Estimates for ideal, clean interfaces

At the estimated r2SCAN+rVV10 level, F-43m DyNiSb(110) on P-43m Cu3NbSe4(110) shows a work of interfacial separation of 1.39 J/m^2.

At the estimated r2SCAN+rVV10 level, cubic RbCl(110)/tetragonal BaSrTi2O6(100) [perovskite (110)] shows a work of interfacial separation of 0.48 J/m^2.

At the estimated r2SCAN+rVV10 level, orthorhombic Ru5Si3(110)/orthorhombic Sb2S3(100) (remark: this method failed a lab check: work of separation) shows a work of interfacial separation of 1.93 J/m^2.

According to estimated r2SCAN+rVV10, CsCl-type ThTe(100)/orthorhombic SrRuO3(010) has a work of interfacial separation of 6.5 J/m^2.

According to estimated r2SCAN+rVV10, C2/c Ta6S(100) on P-6m2 WC(11-20) has a work of interfacial separation of 4.22 J/m^2.

At the estimated r2SCAN+rVV10 level, P-62m SrAs(10-10) on I4/mmm BaO2(110) shows a work of interfacial separation of 0.68 J/m^2.

According to estimated r2SCAN+rVV10, P63/mmc WSe2(0001) on Pnma BaSi2O5(100) has a work of interfacial separation of 0.26 J/m^2.

According to estimated r2SCAN+rVV10, fcc Au(111)/rhombohedral TlSbTe2(0001) (remark: this method failed a lab check: work of separation) has a work of interfacial separation of 0.72 J/m^2.

At the estimated r2SCAN+rVV10 level, I4/mmm Ba2HfS4(001) on F-43m BP(110) shows a work of interfacial separation of 0.51 J/m^2.

At the estimated r2SCAN+rVV10 level, fcc Al(100)/C15 NdMg2(100) shows a work of interfacial separation of 2.07 J/m^2.

According to estimated r2SCAN+rVV10, orthorhombic CrB(010)/tetragonal Y2BiO2(103) has a work of interfacial separation of 2.42 J/m^2.

At the estimated r2SCAN+rVV10 level, Pm-3n Mo3Ga(111) on Fd-3m Si(111) (remark: this method failed a lab check: work of separation) shows a work of interfacial separation of 4.22 J/m^2.

At the estimated r2SCAN+rVV10 level, fcc Pt(100)/tetragonal WB(001) shows a work of interfacial separation of 4.8 J/m^2.

At the estimated r2SCAN+rVV10 level, orthorhombic TiGe2(010)/hexagonal SrAgP(0001) (remark: this method failed a lab check: work of separation) shows a work of interfacial separation of 1.75 J/m^2.

At the estimated r2SCAN+rVV10 level, C2/m Pt3Si(11-1) on I4/mmm Sr4As2O(001) (remark: this method failed a lab check: work of separation) shows a work of interfacial separation of 1.92 J/m^2.

At the estimated r2SCAN+rVV10 level, C15 NdPt2(100)/tetragonal ZnGa2Se4(100) (remark: this method failed a lab check: work of separation) shows a work of interfacial separation of 1.84 J/m^2.

At the estimated r2SCAN+rVV10 level, bcc W(110)/hexagonal Cr2AlC(0001) shows a work of interfacial separation of 5.85 J/m^2.

According to estimated r2SCAN+rVV10, CuZn(110) on WSi-ended W5Si3(110) (W5Si3 structure) (remark: this method has passed no lab check, and failed one on pairs that react) has a work of separation (WoS) of 3.6 J/m^2.

According to estimated r2SCAN+rVV10, monoclinic Nb2O5(100)/trigonal AlPO4(10-10) has a work of interfacial separation of 1.22 J/m^2.

At the estimated r2SCAN+rVV10 level, orthorhombic Nb3B4(001)/tetragonal Sr2Nb5O9(001) shows a work of interfacial separation of 2.2 J/m^2.

At the estimated r2SCAN+rVV10 level, P4/mmm NbRu(110) on I4/mcm CsN3(101) (remark: this method failed a lab check: work of separation) shows a work of interfacial separation of 1.21 J/m^2.

According to estimated r2SCAN+rVV10, P63/mmc La(0001) on P6/mmm LaCu2(10-10) has a work of interfacial separation of 2.86 J/m^2.

According to estimated r2SCAN+rVV10, the BaO(110)/Rh(111) interface (remark: this method failed a lab check: a work of adhesion's change between two substrates) has a work of separation (WoS) of 1.52 J/m^2.

At the estimated r2SCAN+rVV10 level, tetragonal WB(001)/cubic K2Pt(110) (remark: this method failed a lab check: work of separation) shows a work of interfacial separation of 1.6 J/m^2.